{"compound": "amorphous Si51La31Y18 oxynitride with 21% N", "method": "ML-HSE06 hybrid DFT", "remark": "a learned potential made the glass", "predicted band gap (tail states included) [eV]": 4.49}
{"compound": "tetragonal Zn3AlH2", "space_group": "P4/mmm", "method": "ML-r2SCAN meta-GGA", "predicted energy gap [eV]": 0.00}
{"compound": "Au3Pd2Ga9", "space_group": "Immm", "system": "(100) surface", "method": "ML-r2SCAN+rVV10", "work function φ [eV]": 4.60}
{"compound": "monoclinic BiAsO3", "space_group": "P21/c", "method": "ML-r2SCAN+rVV10", "direction-averaged phonon thermal conductivity of the isotopically pure crystal at 300 K from the Boltzmann transport equation with r2SCAN [W/(m·K)]": 2.06}
{"compound": "Si23.5B6Al4.2Ti1.4O65 glass", "method": "ML-r2SCAN+rVV10", "remark": "a learned potential made the glass", "modulus of elasticity [GPa]": 59}
{"compound": "orthorhombic Tl2MnBrCl3", "space_group": "Immm", "method": "ML-r2SCAN+U+rVV10", "CBM effective mass [mₑ]": 0.52}
{"compound": "orthorhombic Zn2MnO4", "space_group": "Pbam", "method": "ML-r2SCAN meta-GGA", "electronic contribution to the dielectric constant from r2SCAN": 6.18}
{"compound": "tetragonal Ta2B(101)/rhombohedral Bi2Te3(0001)", "method": "ML-r2SCAN+rVV10 with HSE06 band edges", "remark": "this method failed a lab check", "Schottky barrier Φn [eV]": -0.51}
{"compound": "triclinic Zn7MnSi4O16", "space_group": "P-1", "method": "ML-HSE06 hybrid DFT", "electronic dielectric constant": 2.94}
{"compound": "Sr2Pd3Ga", "space_group": "P63/mmc", "method": "ML-r2SCAN meta-GGA", "predicted energy gap [eV]": 0.00}
{"compound": "monoclinic LiCa2Al2IO9", "space_group": "P21/c", "method": "ML-r2SCAN meta-GGA", "remark": "without LO-TO splitting", "highest-frequency Γ mode without LO–TO splitting [cm⁻¹]": 840}
{"compound": "NdFeO3", "space_group": "Pnma", "system": "(112) surface", "method": "ML-r2SCAN+rVV10", "remark": "4f levels left out", "ionization potential (IP) [eV]": 5.58}
{"compound": "orthorhombic SrTa10Si2Ge2", "space_group": "Amm2", "system": "(100) slab", "method": "ML-r2SCAN meta-GGA", "work function φ [eV]": 2.95}
{"compound": "monoclinic GaB3N4", "space_group": "Cm", "system": "nitrogen vacancy migration, ion charge: -3, path: the easiest", "method": "ML-HSE06 on a learned potential's paths", "migration barrier [eV]": 3.16}
{"compound": "cubic Sr2TiRuO6", "space_group": "Fm-3m", "method": "ML-HSE06 hybrid DFT", "predicted energy gap [eV]": 0.09}
{"compound": "K9Rb3Y4Br6Cl18", "space_group": "P-1", "method": "ML-r2SCAN+rVV10", "CBM effective mass [mₑ]": 4.8}
{"compound": "monoclinic Ba2HfTe4", "space_group": "P21/m", "system": "(110) slab, from the bulk band edges", "method": "ML-HSE06 hybrid DFT", "ionization potential (IP) [eV]": 4.80}
{"compound": "orthorhombic CaPS", "space_group": "Pnma", "method": "ML-r2SCAN+rVV10", "ΔEf [eV atom⁻¹]": -1.55}
{"compound": "monoclinic Ba6LaGaTe2Se7", "space_group": "P21/c", "method": "ML-HSE06 hybrid DFT", "predicted energy gap [eV]": 2.36}
{"compound": "Ba0.5Pb0.5Hf0.75Ti0.25O3/K0.5Ag0.5Ta0.25Nb0.75O3 heterojunction on SrTiO3(001)", "method": "an ML model of a dielectric-dependent hybrid + spin-orbit coupling", "remark": "this method failed a lab check", "valence band offset of Ba0.5Pb0.5Hf0.75Ti0.25O3 with respect to K0.5Ag0.5Ta0.25Nb0.75O3 [eV]": 0.43}
{"compound": "monoclinic In4GaSn4", "space_group": "P2/m", "system": "(100) slab", "method": "ML-r2SCAN meta-GGA", "work function φ [eV]": 4.12}
{"compound": "orthorhombic Li2SnBi", "space_group": "Pbcm", "system": "(110) slab", "method": "ML-r2SCAN+rVV10", "surface formation energy [J/m^2]": 0.52}
{"compound": "BiSb3S6", "space_group": "R3m", "system": "(10-11) surface", "method": "ML-r2SCAN meta-GGA", "ionization potential (IP) [eV]": 5.54}
{"compound": "orthorhombic ordered CuTe0.75S0.25", "space_group": "Pmn21", "system": "(010) slab", "method": "ML-r2SCAN+rVV10", "surface formation energy [J/m^2]": 0.42}